# Estimates from a network trained on simulations for materials that may not exist (not simulated directly)

Q: What does ML-r2SCAN+rVV10 give for P213 PtAl(110) on P63/mmc GaSe(0001)?
A: The interface dipole potential is 0.70 eV.

Q: What does ML-r2SCAN+rVV10 give for tetragonal WSi2(101) on top of cubic ZrO2(111), lattice match 2?
A: The interface dipole potential is 1.15 eV.

Q: What does ML-r2SCAN+rVV10 give for hexagonal AlN(10-10) on top of orthorhombic perovskite YScO3(001)?
A: The interface dipole potential is 0.82 eV.

Q: What does ML-r2SCAN+rVV10 give for rhombohedral KLuS2(10-14) on top of monoclinic La2Si2O7(001)?
A: The interface dipole potential is -0.18 eV.

Q: What does ML-r2SCAN+rVV10 give for R-3m Bi(0001) on R-3m RbLaS2(0001)?
A: The interface dipole potential is 1.91 eV.

Task: estimate the ML-r2SCAN+rVV10 result for NaCl-type TbN(100) on top of B3 AlSb(110).
Answer: interface dipole potential -1.74 eV

Q: What does ML-r2SCAN+rVV10 give for I4/mmm Sr2ZnN2(001) on C2/m MgV2O6(001)?
A: The interface dipole potential is -2.83 eV.

Q: What does ML-r2SCAN+rVV10 give for R-3m Bi2Se3(0001) on Pbca ZnSb(001)?
A: The interface dipole potential is 0.26 eV.

Q: What does ML-r2SCAN+rVV10 give for P4/nmm LaCuOS(102) on Fm-3m BaSe(100)?
A: The interface dipole potential is 0.47 eV.

Task: estimate the ML-r2SCAN+rVV10 result for Pm-3m KMgF3(100) on Pnma LaYO3(100).
Answer: interface dipole potential -0.27 eV

Task: estimate the ML-r2SCAN+rVV10 result for P-3m1 Nd2O2Se(01-11) on R-3m Bi2Te2Se(0001).
Answer: interface dipole potential -0.03 eV

Q: What does ML-r2SCAN+rVV10 give for orthorhombic Cr3C2(001) on top of cubic Si(110)?
A: The interface dipole potential is -0.17 eV.